Machine-learning estimates, not calculations

[ML-estimated r2SCAN] zinc-blende AlAs, N_i carrying total charge +1: kinetic barrier to long-range diffusion = 1.64 eV
[surrogate r2SCAN] bixbyite Sc2O3, N atom at an interstitial site with charge +1: kinetic barrier to long-range diffusion = 1.45 eV
[surrogate r2SCAN] ZrO2 [P21/c], Cu_Zr bound to a nearest-neighbour Zr vacancy in charge state -6, monoclinic: migration barrier = 2.24 eV
[estimated HSE06] Hf0.5Zr0.5O2 in hafnia's polar orthorhombic form, with Hf and Zr in alternate (001) planes, P(i)(+3): rate-limiting migration barrier = 1.59 eV
[ML-r2SCAN] zinc-blende ZnS, mobile interstitial Pd [0]: migration barrier = 0.64 eV
[ML-r2SCAN] Cu2O [Pn-3m], Ta migration by the interstitial mechanism, cuprite, charge +4: migration barrier = 0.99 eV
[ML-estimated r2SCAN] AlN [P63mc], interstitial Si diffusion, wurtzite, charge +2: kinetic barrier to long-range diffusion = 1.34 eV
[ML-r2SCAN] SiO2 [P3221], interstitial H diffusion, α-quartz, charge -1: migration barrier = 0.83 eV
[surrogate r2SCAN] ZnTe [F-43m], Te-site Si with an adjacent Te vacancy [0], zinc-blende: migration barrier = 1.68 eV
[ML-HSE06] SiC, Nb on interstitial sites in charge state +5, 3C: energy barrier for diffusion (excluding formation) = 3.2 eV
[ML-estimated r2SCAN] Si3N4, Ta_i(0), β-phase: activation energy for migration = 1.04 eV
[ML-predicted r2SCAN] CaF2 [Fm-3m], Sn_Ca–V_Ca pair [-2], fluorite-type: energy barrier for diffusion (excluding formation) = 2.01 eV
[surrogate r2SCAN] Al2O3 [C2/m], Co atom at an interstitial site with charge +3, θ-phase: long-range migration barrier = 1.39 eV
[ML-predicted r2SCAN] CdTe, S substituting Te and migrating via a Te vacancy with charge 0, zinc-blende: migration enthalpy = 1.59 eV
[surrogate r2SCAN] ZnO [P63mc], interstitial Cr diffusion, wurtzite, charge +2: hopping barrier for long-range diffusion = 0.96 eV
[ML-predicted r2SCAN] GaN [P63mc], interstitial Ni in charge state +1, wurtzite: migration barrier = 0.82 eV
[surrogate r2SCAN] GaAs [F-43m], vacancy-mediated W diffusion, zinc-blende, on Ga's site, paired with a vacancy of Ga, charge 0: migration barrier = 2.18 eV
[surrogate r2SCAN] HfO2, Be on the Hf site paired with a Hf vacancy in the -6 charge state, monoclinic: migration enthalpy = 1.67 eV
[ML-estimated HSE06] GeO2 [P3121], Se_O–V_O complex, q = +2, α-quartz: migration energy = 3.05 eV
[estimated r2SCAN] hafnon, HfSiO4, Mn in interstitial configuration in charge state +2: energy barrier for diffusion (excluding formation) = 0.33 eV
[ML-predicted r2SCAN] zircon, ZrSiO4, interstitial Se atom with charge -2: rate-limiting migration barrier = 0.52 eV
[ML-estimated HSE06] LaAlO3 [R-3c], Sn interstitial with charge +4, rhombohedral: energy barrier for diffusion (excluding formation) = 2.26 eV